Values estimated by a neural network for real and hypothetical materials (not first-principles results).

## (1 2 0) Ce4ThO10 surface [I4/m, No. 87]
ML-r2SCAN results
ionization potential: 6.32 eV